Learned estimates of DFT results for possibly hypothetical materials.

crystal	space group	theory	result
C15 HfMo$_2$(111)/tetragonal Cu$_2$HgSiTe$_4$(001) junction	-	ML-r²SCAN+rVV10	shortest interfacial contact distance 2.60 angstrom
C$_{14}$H$_{34}$B$_{18}$CoOS$_4$	P1	ML-r²SCAN shifted to the HSE06 gap + spin-orbit coupling	long-wavelength limit of the optical refractive index n$_∞$ 1.84